These calculated values have been blurred a little, so none is exact.

Density functional theory with approximate HSE06 puts the binding energy (positive if they attract) (between neutral defects) for a Ba dopant on a Hf site adjacent to a N dopant on an O site (Ba_Hf–N_O) in monoclinic HfO2 (No. 14) (remark: Ba_Hf–N_O(0) has rearranged away from the named sites; the host may rearrange around Ba_Hf–N_O(0); the host may rearrange around Ba_Hf(0)) at 2.7 eV.
Within the approximate HSE06 approximation, the binding energy (positive if they attract) (between neutral defects) for a C dopant on an O site adjacent to a Ge dopant on a Ga site (C_O–Ge_Ga) in monoclinic Ga2O3 takes the value 1.8 eV.
For a Ga dopant on an Al site adjacent to Cu in an interstitial position (Ga_Al–Cu_i) in corundum (Al2O3), approximate HSE06 gives the binding energy (positive if they attract) (between neutral defects) as about 1.4 eV.
Property: binding energy (positive if they attract) (between neutral defects); system: a Sc dopant on a Si site adjacent to a Sc dopant on a Si site (Sc_Si–Sc_Si) in 4H-SiC; approximate HSE06 value: 0.26 eV.
Using approximate HSE06, we find that the binding energy (positive if they attract) (between neutral defects) for a Cl dopant on a Se site adjacent to a N dopant on a Se site (Cl_Se–N_Se) in ZnSe (zinc selenide) is 3.1 eV.
Method: approximate HSE06; property: binding energy (positive if they attract) (between neutral defects); structure: Pt on Si's site next to interstitial Na in diamond cubic Si (Fd-3m); value: about 0.88 eV.
Next is a Sn dopant on an In site adjacent to a Te dopant on an As site (Sn_In–Te_As) in CuAu-type InGaAs2 (an ordered alloy), where approximate HSE06 puts the binding energy (positive if they attract) (between neutral defects) at about -0.6 eV.
In this work, the binding energy (positive if they attract) (between neutral defects) for a C dopant on a N site adjacent to a C dopant on a N site (C_N–C_N) in sinoite (Si2N2O) at the approximate HSE06 level is about 0.58 eV.
The approximate HSE06 prediction for the binding energy (positive if they attract) (between neutral defects) of N on O's site next to N on O's site in θ-Al2O3 (C2/m) is about 2.0 eV.
